# Output of a DFT surrogate (not calculations)

Within ML-r²SCAN, quasi-harmonic to first order, Sn2SbB (P-6m2) is found to have an average linear CTE at 300 K (r2SCAN) of 8.7 10⁻⁶/K.
MgCrO4·11H2O (P-1) was studied in ML-r2SCAN, where its average linear thermal expansivity at T = 300 K equals 21.4 10⁻⁶/K.
ordered Sr0.5Ca0.5LaOF3 (R3m) was studied in ML-r²SCAN, quasi-harmonic to first order, where its average linear CTE at 300 K (r2SCAN) equals 16.6 10⁻⁶/K.
Within ML-r²SCAN, quasi-harmonic to first order, V3Au2C2 (R-3m) is found to have an average linear CTE at 300 K (r2SCAN) of 9.8 10⁻⁶/K.
Within ML-r2SCAN, ZrMn4P2 (P4_2/mnm) is found to have an average linear thermal expansivity at T = 300 K of 13.1 10⁻⁶/K.
Co3P2O8 (Cmc2_1) was studied in ML-r²SCAN+U, where its average linear thermal expansivity at T = 300 K equals 7.2 10⁻⁶/K.
Mn3Fe29Os2 (Cmmm) was studied in ML-r²SCAN, quasi-harmonic to first order, where its average linear CTE at 300 K (r2SCAN) equals 11.2 10⁻⁶/K.
Within ML-r²SCAN, quasi-harmonic to first order, Ti2NbV3Co6Ni12 (P4/mbm) is found to have an average linear CTE at 300 K (r2SCAN) of 9.9 10⁻⁶/K.
Within ML-r2SCAN, Ti5Si3 (pentatitanium trisilicide) (I4/mcm) is found to have an average linear thermal expansivity at T = 300 K of 7.9 10⁻⁶/K.
ZrTiCu8SiAg (P-6m2) was studied in ML-r²SCAN, quasi-harmonic to first order, where its average linear CTE at 300 K (r2SCAN) equals 14.1 10⁻⁶/K.
KNa4Ca4(AsO4)4F (P1) was studied in ML-r²SCAN, quasi-harmonic to first order, where its average linear CTE at 300 K (r2SCAN) equals 17.6 10⁻⁶/K.
MnPt4Zn3 (P4/mmm) was studied in ML-r²SCAN, quasi-harmonic to first order, where its average linear CTE at 300 K (r2SCAN) equals 11.5 10⁻⁶/K.
Within ML-r2SCAN, Hf4Zr12N9O3 (C222_1) is found to have an average linear thermal expansivity at T = 300 K of 6.4 10⁻⁶/K.
Within ML-r2SCAN, MnCo3Si4 (R3) is found to have an average linear thermal expansivity at T = 300 K of 8.5 10⁻⁶/K.
Nb2Ni2Mg (Cmmm) was studied in ML-r²SCAN, quasi-harmonic to first order, where its average linear CTE at 300 K (r2SCAN) equals 10.2 10⁻⁶/K.
Ti2Bi4C5 (R-3m) was studied in ML-r²SCAN, quasi-harmonic to first order, where its average linear CTE at 300 K (r2SCAN) equals 11.6 10⁻⁶/K.
Within ML-r2SCAN, ordered Al0.5Ga0.5Ge4As (Ibca) is found to have an average linear thermal expansivity at T = 300 K of 6.3 10⁻⁶/K.
Si3Al4 (P6_3/m) was studied in ML-r2SCAN, where its average linear thermal expansivity at T = 300 K equals 8.5 10⁻⁶/K.
Within ML-r2SCAN, MnAuGa (P-6m2) is found to have an average linear thermal expansivity at T = 300 K of 17.4 10⁻⁶/K.
Within ML-r²SCAN, quasi-harmonic to first order, BaScZn5Cu (I4/mmm) is found to have an average linear CTE at 300 K (r2SCAN) of 18.6 10⁻⁶/K.
Within ML-r²SCAN, quasi-harmonic to first order, MnTiO4 (Cmmm) is found to have an average linear CTE at 300 K (r2SCAN) of 5.7 10⁻⁶/K.
Within ML-r²SCAN, quasi-harmonic to first order, K2LaNb3O10 (P23) is found to have an average linear CTE at 300 K (r2SCAN) of 11.8 10⁻⁶/K.
Within ML-r²SCAN+rVV10, quasi-harmonic to first order, Rb2TiTeO6 (R3) is found to have an average linear CTE at 300 K (r2SCAN) of 12.6 10⁻⁶/K.
ThMn2N3 (Fd-3m) was studied in ML-r2SCAN, where its average linear thermal expansivity at T = 300 K equals 9.0 10⁻⁶/K.
Within ML-r2SCAN, La6FeBi2 (Fm-3m) is found to have an average linear thermal expansivity at T = 300 K of 13.1 10⁻⁶/K.
Within ML-r2SCAN, BaCaSn (P4/nmm) is found to have an average linear thermal expansivity at T = 300 K of 14.7 10⁻⁶/K.
Hf2ZrInN (P4/mmm) was studied in ML-r2SCAN, where its average linear thermal expansivity at T = 300 K equals 6.7 10⁻⁶/K.
Li7O2Cl3 (I4/mmm) was studied in ML-r2SCAN, where its average linear thermal expansivity at T = 300 K equals 29.9 10⁻⁶/K.
Ba4SnN4 (P-1) was studied in ML-r²SCAN, quasi-harmonic to first order, where its average linear CTE at 300 K (r2SCAN) equals 12.2 10⁻⁶/K.
Within ML-r2SCAN, CaZrZn2Cu8 (I4/mmm) is found to have an average linear thermal expansivity at T = 300 K of 16.0 10⁻⁶/K.
ordered Ga2Sn1.5Ge0.5O7 (P-1) was studied in ML-r²SCAN, quasi-harmonic to first order, where its average linear CTE at 300 K (r2SCAN) equals 4.7 10⁻⁶/K.
AcAu5 (P6/mmm) was studied in ML-r²SCAN, quasi-harmonic to first order, where its average linear CTE at 300 K (r2SCAN) equals 16.3 10⁻⁶/K.